Estimated by a model fitted to DFT

* InGaZnO4 (space group P2/m), substitutional Ca on the Zn sublattice paired with a Mn atom at an interstitial site, an ordered alloy: surrogate HSE06 binding energy (attraction positive) for Ca_Zn(0) + Mn_i(+4) → Ca_Zn–Mn_i(+4) 0.02 eV
* wurtzite GaN, As_N-Cu_i pair: estimated HSE06 binding energy (positive if they attract) (between neutral defects) 0.33 eV
* bixbyite In2O3 (space group Ia-3), nearest-neighbor pair of a Ge_In substitution and barium substituting for indium: ML-predicted HSE06 binding energy (positive if they attract) (Ba_In(0) + Ge_In(+1) → Ba_In–Ge_In(+1)) 0.65 eV
* sinoite (Si2N2O), one C atom in place of a host O atom with the Fe_i defect as its nearest neighbour: estimated HSE06 pair binding energy at total charge 0 2.28 eV
* Si-I, interstitial Cu immediately neighbouring Se at a site normally held by Si: estimated HSE06 reaction energy gain for Se_Si(0) + Cu_i(0) → Se_Si–Cu_i(0) 0.78 eV
* β-Ga2O3 (space group C2/m), Cl_O substitutional defect immediately neighbouring the Li-on-Ga substitution: ML-HSE06 pair binding energy (Cl_O(+1) + Li_Ga(-1) → Cl_O–Li_Ga(0)) 1.39 eV
* hexagonal La2O3, Mg on La's site next to interstitial H: ML-estimated HSE06 binding energy at E_F = mid-gap 0.65 eV
* w-AlN, single H interstitial with the Sn_Al substitutional defect as its nearest neighbour: surrogate HSE06 pair binding energy (Sn_Al(+1) + H_i(-1) → Sn_Al–H_i(0)) 1.08 eV
* alpha-Al2O3 (space group R-3c), complex of one P atom in place of a host O atom and substitutional Ti on the Al site at nearest-neighbour separation: ML-predicted HSE06 energy lowering upon pairing, P_O(0) + Ti_Al(+1) → P_O–Ti_Al(+1) 0.61 eV
* HfZrO4 (space group Pc), Na on Zr's site next to Ta on Hf's site, an ordered alloy: ML-predicted HSE06 binding energy (positive if they attract) (Na_Zr(+1) + Ta_Hf(+1) → Na_Zr–Ta_Hf(+2)) 0.12 eV
* cubic Sc2O3 (space group Ia-3), F on O's site next to N on O's site: ML-HSE06 reaction energy gain for F_O(+1) + N_O(+2) → F_O–N_O(+3) -0.41 eV
* zinc-blende BN, extra, interstitial oxygen atom beside a fluorine interstitial: ML-predicted HSE06 pair binding energy (F_i(-1) + O_i(0) → F_i–O_i(-1)) 1.21 eV